{"compound": "ReB2/InAlAs2 (110) interface", "method": "ML-r2SCAN with HSE06 band edges", "remark": "this method failed a lab check", "electron Schottky barrier [eV]": 0.28}
{"compound": "non-crystalline Al0.55Ga0.45OxNy (N/(N+O) = 0.36)", "method": "an ML model of a learned potential", "mass per unit volume [g cm⁻³]": 3.66}
{"compound": "As2 Cl4 O13", "space_group": "P212121, No. 19", "method": "ML-DFT-HSE06", "predicted Eg [eV]": 4.81}
{"compound": "In1 Si1 Te3", "space_group": "P-31m, No. 162", "method": "ML-DFT-r2SCAN", "elastic shear modulus [GPa]": 11.6}
{"compound": "P1 Ta1 Ti1", "space_group": "Cmme, No. 67", "method": "ML-DFT-r2SCAN", "bulk modulus B0 [GPa]": 202}
{"compound": "ZrN (100)/Ba3As14 (010) Schottky contact", "method": "ML-r2SCAN+rVV10 with HSE06 band edges", "remark": "this method failed a lab check", "electron Schottky barrier [eV]": 0.85}
{"compound": "Ge1 Na2 O3", "space_group": "P212121, No. 19", "method": "ML-r2SCAN, averaged at 300 K, over all directions", "⟨mh*⟩ [mₑ]": 11.2}
{"compound": "C10H12N2O5S", "space_group": "P21, No. 4", "method": "ML-r2SCAN and r2SCAN+rVV10", "static dielectric constant ε0": 3.93}
{"compound": "I4/mmm K2MgH4(001) on I23 Bi12GeO20(110)", "method": "ML-r2SCAN+rVV10 with HSE06 band edges", "barrier height for holes going from the film to the substrate [eV]": 0.67}
{"compound": "non-crystalline As43Ta57", "method": "ML-r2SCAN+rVV10", "remark": "a learned potential made the glass", "density (d) [g cm⁻³]": 12.19}
{"compound": "a-HfSiO4 with an AgSr metal gate", "method": "ML-DFT-r2SCAN", "remark": "a learned potential made the glass", "work of separation with slabs frozen at the interface geometry [J m-2]": 2.02}
{"compound": "Al1 Ir1 Ni1 Sc1", "space_group": "F-43m, No. 216", "method": "ML-DFT-r2SCAN", "predicted Eg [eV]": 0.00}
{"compound": "In0.875Ga0.125As0.8125P0.1875–Al0.6875Ga0.3125Sb heterointerface, coherently strained to (001)-oriented InP", "method": "ML-HSE06 + spin-orbit coupling", "remark": "this method failed a lab check", "barrier height for electrons going from the first layer to the second layer [eV]": 0.95}
{"compound": "YLuO3/SrZr0.75Hf0.25O3 on Ba0.5Sr0.5Zr0.25Hf0.75O3(001)", "method": "an ML model of a dielectric-dependent hybrid + spin-orbit coupling", "remark": "this method failed a lab check", "barrier height for electrons going from the first layer to the second layer [eV]": -1.08}
{"compound": "Cu8 Sn1", "space_group": "I4/mmm, No. 139", "method": "ML-DFT-r2SCAN", "unscreened plasma frequency [eV]": 7.57}
{"compound": "LaInSe", "space_group": "Pnma", "method": "ML-r2SCAN+rVV10", "bulk modulus B0 [GPa]": 58}
{"compound": "Ba2 Ge2 Zn1", "space_group": "C2/m, No. 12", "system": "Ba/Ge site exchange, charge: 0", "method": "ML-DFT-r2SCAN", "formation energy of a close antisite pair [eV]": 3.48}
{"compound": "K1 Nb1 O2", "space_group": "R3m, No. 160", "method": "ML-DFT-r2SCAN", "effective mass of a hole (m*h) [mₑ]": 0.55}
{"compound": "non-crystalline AlOxNy (N/(N+O) = 0.19)", "method": "ML-DFT-r2SCAN", "remark": "a learned potential made the glass", "dielectric constant κ (static)": 8.9}
{"compound": "S1 Te1 Zn2", "space_group": "P-4m2, No. 115", "method": "ML-HSEsol", "remark": "without LO-TO splitting", "highest optical phonon frequency at Γ [cm-1]": 280}
{"compound": "Tb/c-BN (110) interface", "method": "ML-DFT-r2SCAN", "interface energy per unit area [J m-2]": 1.08}
{"compound": "Cr1 Ge1 O5 Y1 (100)", "space_group": "Pbam, No. 55", "method": "ML-r2SCAN+rVV10", "surface energy per unit area [J m-2]": 1.77}
{"compound": "KNbO3–BaSn0.25Ti0.75O3 heterointerface, coherently strained to (001)-oriented PbSnO3", "method": "an ML model of a dielectric-dependent hybrid + spin-orbit coupling", "remark": "this method failed a lab check", "barrier height for holes going from the first layer to the second layer [eV]": 0.26}
{"compound": "Co1 F5 Tl2", "space_group": "C2/c, No. 15", "method": "ML-DFT-HSE06", "predicted Eg [eV]": 2.94}
{"compound": "Tl3Y2ScTe6", "space_group": "C2/m", "system": "at 300 K", "method": "ML-r2SCAN+rVV10", "isotopically pure κph [W/m-K]": 0.90}
{"compound": "In3 Nb2 Y3", "space_group": "P63/mcm, No. 193", "method": "ML-r2SCAN, quasi-harmonic to first order", "r²SCAN orientation-averaged coefficient of linear thermal expansion at room temperature [×10⁻⁶ K⁻¹]": 9.4}
{"compound": "non-crystalline Ge10In32Se58", "method": "ML-r2SCAN with HSE06's shift", "remark": "a learned potential made the glass; this method failed a lab check", "predicted E_Tauc [eV]": 1.24}
{"compound": "non-crystalline Zn0.39In0.29Al0.17Sn0.15O1.38", "method": "ML-DFT-r2SCAN", "remark": "a learned potential made the glass", "dielectric constant κ (static)": 13.7}
{"compound": "non-crystalline P7Sb12Se81", "method": "ML-r2SCAN+rVV10", "remark": "a learned potential made the glass", "Young modulus [GPa]": 14.6}
{"compound": "Cd1 F4 La2 S2", "space_group": "P31m, No. 157", "system": "at T = 300 K", "method": "ML-DFT-r2SCAN", "isotopically pure κph [W/m-K]": 2.39}
{"compound": "Ru4 Sc1 Zr3 (001)", "space_group": "Amm2, No. 38", "method": "ML-DFT-r2SCAN", "surface energy per unit area [J m-2]": 2.31}
{"compound": "Co1 La2 O12 Sr2 Te2 (01-12)", "space_group": "R-3, No. 148", "system": "from the bulk band edges", "method": "ML-r2SCAN+U", "VBM depth below vacuum [eV]": 5.03}